ZrOsC in P4₂/mmc by ML-r2SCAN → plasma frequency 4.80 eV
trigonal SrMg₂Bi₂ (0001) covered by body-centered cubic Ta (100) by ML-r²SCAN+rVV10 (remark: this method failed a lab check) → work of separation 1.90 J/m²
Cs₄Ac₂Gd₂Y₃SbO₁₅ in P1 by ML-HSE06 → estimated band gap 4.27 eV
Zr2NiSiP in P63/mmc by ML-r2SCAN → plasma frequency 3.37 eV